# Surrogate-model predictions for materials that may not exist (not simulated directly)

ML-r²SCAN with HSE06 band edges run on Er3Si5 on AlGaN2(0001) (remark: this method failed a lab check; 4f levels left out) finished: electron barrier = 1.46 eV
ML-r²SCAN with HSE06 band edges run on LaGe on SiGe(001) (remark: this method failed a lab check) finished: electron barrier = 0.46 eV
ML-r²SCAN with HSE06 band edges run on Hf3Ge2 on 6H-SiC(0001) (remark: this method failed a lab check) finished: electron barrier = 0.73 eV
ML-r²SCAN with HSE06 band edges run on MgAg on c-BN(110) (remark: this method failed a lab check) finished: electron barrier = 2.06 eV
ML-r²SCAN with HSE06 band edges run on NbH2 on AlN(0001) (remark: this method failed a lab check) finished: electron barrier = 1.75 eV
ML-r²SCAN with HSE06 band edges run on Zr3Co on CdTe(110) (remark: this method failed a lab check) finished: electron barrier = -0.08 eV
ML-r²SCAN with HSE06 band edges run on Nb3Pt on SiGe(110) (remark: this method failed a lab check) finished: electron barrier = 0.61 eV
ML-r²SCAN with HSE06 band edges run on NbGa3 on InGaP2(110) (remark: this method failed a lab check) finished: electron barrier = 0.79 eV
ML-r²SCAN with HSE06 band edges run on Y3Ge5 on 3C-SiC(001) (remark: this method failed a lab check) finished: electron barrier = 0.31 eV
ML-r²SCAN with HSE06 band edges run on Ti2Ga3 on InGaP2(001) (remark: this method failed a lab check) finished: electron barrier = 0.74 eV
ML-r²SCAN with HSE06 band edges run on WNi4 on Si(001), with segregated P (remark: this method failed a lab check) finished: electron barrier = 0.49 eV
ML-r²SCAN with HSE06 band edges run on Ta5Si3 on β-Ga2O3(001) (remark: this method failed a lab check) finished: electron barrier = 0.28 eV